monoclinic SrBeGe4N4 (Pm) | ML-r²SCAN | peak electromechanical coupling k² of the shear thickness mode: 2.2 %
orthorhombic In8GeZr2 (Immm) | ML-r²SCAN | Im ε_inter at ħω = 5 eV: 5.50